MgO(100) on top of SrZrN2(10-14); ML-r²SCAN+rVV10 with HSE06 band edges; valence band offset (MgO relative to SrZrN2): -2.55 eV